ML estimates for possibly hypothetical materials (not simulated directly):

crystal	functional	remark	result
In0.75Ga0.25As/In0.125Ga0.875As0.6875Sb0.3125 on In0.625Al0.375As(001)	ML-HSE06 with spin–orbit coupling	this method failed a lab check	conduction-band offset (In0.125Ga0.875As0.6875Sb0.3125 minus In0.75Ga0.25As) 0.3 eV
interface of In0.1875Al0.6875Ga0.125N with ZnO (substrate: GaN(0001))	ML-HSE06 with spin–orbit coupling	this method failed a lab check	conduction-band offset (ZnO minus In0.1875Al0.6875Ga0.125N) -0.6 eV
interface of ZnCdS (Zn fraction 0.5) with In0.625Al0.1875Ga0.1875P (substrate: In0.25Ga0.75P(001))	ML-HSE06 with spin–orbit coupling	this method failed a lab check	conduction-band offset (In0.625Al0.1875Ga0.1875P minus Zn0.5Cd0.5S) 0.4 eV
interface of Al0.5625Ga0.4375As0.9375P0.0625 with In0.5Al0.0625Ga0.4375As0.3125P0.6875 (substrate: AlAs0.9375Sb0.0625(001))	ML-HSE06 with spin–orbit coupling	this method failed a lab check	conduction-band offset (In0.5Al0.0625Ga0.4375As0.3125P0.6875 minus Al0.5625Ga0.4375As0.9375P0.0625) -0.3 eV
interface of InGaAs (In fraction 0.75) with In0.1875Al0.1875Ga0.625As (substrate: InP(110))	ML-HSE06 with spin–orbit coupling	this method failed a lab check	conduction-band offset (In0.1875Al0.1875Ga0.625As minus In0.75Ga0.25As) 0.2 eV
interface of AlGaSb (Al fraction 0.125) with AlP (substrate: In0.3125Ga0.6875Sb(001))	ML-HSE06 with spin–orbit coupling	this method failed a lab check	conduction-band offset (AlP minus Al0.125Ga0.875Sb) -0.5 eV
interface of GaAsP (P fraction 0.25) with ZnSe (substrate: GaAs(001))	ML-HSE06 with spin–orbit coupling	this method failed a lab check	conduction-band offset (ZnSe minus GaAs0.75P0.25) 0.0 eV
interface of GaAsP (P fraction 0.625) with Al0.3125Ga0.6875As0.875P0.125 (substrate: GaAs(001))	ML-HSE06 with spin–orbit coupling	this method failed a lab check	conduction-band offset (Al0.3125Ga0.6875As0.875P0.125 minus GaAs0.375P0.625) 0.1 eV
interface of GaSb with Cd0.125Mg0.875S0.4375Se0.5625 (substrate: InP(001))	ML-HSE06 with spin–orbit coupling	this method failed a lab check	conduction-band offset (Cd0.125Mg0.875S0.4375Se0.5625 minus GaSb) 0.0 eV
interface of Al0.6875Ga0.3125As0.875P0.125 with AlP (substrate: GaAs(001))	ML-HSE06 with spin–orbit coupling	this method failed a lab check	conduction-band offset (AlP minus Al0.6875Ga0.3125As0.875P0.125) -0.5 eV
interface of ZnSTe (Te fraction 0.375) with Ge (substrate: Si0.25Ge0.75(001))	ML-HSE06 with spin–orbit coupling	this method failed a lab check	conduction-band offset (Ge minus ZnS0.625Te0.375) -0.2 eV
interface of In0.375Ga0.625As0.875Sb0.125 with Zn0.625Cd0.3125Mg0.0625Se (substrate: AlAs0.625Sb0.375(110))	ML-HSE06 with spin–orbit coupling	this method failed a lab check	conduction-band offset (Zn0.625Cd0.3125Mg0.0625Se minus In0.375Ga0.625As0.875Sb0.125) 0.2 eV
In0.5625Al0.4375As0.375P0.625/GaP on InP(001)	ML-HSE06 with spin–orbit coupling	this method failed a lab check	conduction-band offset (GaP minus In0.5625Al0.4375As0.375P0.625) -0.4 eV
interface of Al0.5625Ga0.4375As0.3125Sb0.6875 with In0.4375Al0.5625As0.5Sb0.5 (substrate: GaSb(001))	ML-HSE06 with spin–orbit coupling	this method failed a lab check	conduction-band offset (In0.4375Al0.5625As0.5Sb0.5 minus Al0.5625Ga0.4375As0.3125Sb0.6875) -0.2 eV
interface of In0.3125Al0.6875As0.8125Sb0.1875 with GaAsSb (Sb fraction 0.9375) (substrate: In0.375Al0.625Sb(001))	ML-HSE06 with spin–orbit coupling	this method failed a lab check	conduction-band offset (GaAs0.0625Sb0.9375 minus In0.3125Al0.6875As0.8125Sb0.1875) -0.1 eV
interface of GaAsP (P fraction 0.6875) with AlSb (substrate: CdTe(001))	ML-HSE06 with spin–orbit coupling	this method failed a lab check	conduction-band offset (AlSb minus GaAs0.3125P0.6875) 1.2 eV